Estimated by a model fitted to DFT

1. D03-ordered Fe3Al(110) on monoclinic BiScO3(010): estimated r2SCAN+rVV10 (remark: this method failed a lab check: work of separation) work of separation 2.41 J/m²
2. D0a Cu3Al(021) on tetragonal ZrAl3(001): estimated r2SCAN+rVV10 work of separation 2.97 J/m²
3. B2 HoHg(111) on tetragonal CoPt(101): estimated r2SCAN+rVV10 work of separation 3.4 J/m²
4. NaCl-type LaBi(100) on TaN(10-10) (P-6m2): estimated r2SCAN+rVV10 work of separation 1.23 J/m²
5. hexagonal Zr5Al3C(10-11) on tetragonal LaOF(100): estimated r2SCAN+rVV10 (remark: this method failed a lab check: work of separation) work of separation 1.32 J/m²
6. tetragonal Nb5Se4(100) on hexagonal Ti3Se4(10-10): estimated r2SCAN+rVV10 work of separation 1.52 J/m²
7. interface between Na(110) and andalusite-structured Al2SiO5(001): estimated r2SCAN+rVV10 (remark: this method failed a lab check: a work of adhesion's change between two substrates) work of separation 0.94 J/m²
8. hexagonal VB2(10-11) on orthorhombic ZnSb(010): estimated r2SCAN+rVV10 (remark: this method failed a lab check: work of separation) work of separation 1.52 J/m²
9. cubic Mo3Ge(100) on monoclinic Ta2Te3(20-1): estimated r2SCAN+rVV10 work of separation 1.57 J/m²
10. orthorhombic CaAg(010) on cubic Laves phase LuIr2(111): estimated r2SCAN+rVV10 work of separation 2.86 J/m²
11. rutile-type IrO2(100) on rhombohedral GaBO3(10-11): estimated r2SCAN+rVV10 (remark: this method failed a lab check: work of separation) work of separation 1.26 J/m²
12. orthorhombic RuB2(110) on cubic Laves phase NdPt2(110): estimated r2SCAN+rVV10 work of separation 3.56 J/m²
13. C2221 Y3TaO7(110) on P21/c NdCuS2(001): estimated r2SCAN+rVV10 work of separation 1.45 J/m²
14. R-3m PdCoO2(01-15) on P63/mcm Hf5Al3N(0001): estimated r2SCAN+rVV10 work of separation 4.34 J/m²
15. hcp Er(10-11) on α-Al(110): estimated r2SCAN+rVV10 work of separation 2.64 J/m²
16. orthorhombic TiGe2(111) on hexagonal WC(10-10): estimated r2SCAN+rVV10 work of separation 2.74 J/m²
17. MAX-phase Zr2InN(0001) on cubic ScPt3(111): estimated r2SCAN+rVV10 work of separation 4.69 J/m²
18. L12-ordered CuAu3(100) on tetragonal HgCdTe2(001) [zincblende (100)]: estimated r2SCAN+rVV10 (remark: this method failed a lab check: work of separation) work of separation 1.03 J/m²
19. P-3m1 ZrS2(0001) on P-3m1 BaMg2Sb2(0001): estimated r2SCAN+rVV10 work of separation 0.49 J/m²
20. P63/mmc VP(10-10) on Pm-3m SrMg(110): estimated r2SCAN+rVV10 work of separation 1.94 J/m²
21. I41/amd Sn(100) on Immm CsS(011): estimated r2SCAN+rVV10 (remark: this method failed a lab check: work of separation) work of separation 0.28 J/m²
22. body-centered cubic Ra(100) on B2 NdHg(110): estimated r2SCAN+rVV10 work of separation 0.97 J/m²
23. I4/mmm MoSi2(101) on Pnma LaAsTe(101): estimated r2SCAN+rVV10 (remark: this method failed a lab check: work of separation) work of separation 0.98 J/m²
24. monoclinic TaSb2(001) on orthorhombic V2C(010): estimated r2SCAN+rVV10 work of separation 4.34 J/m²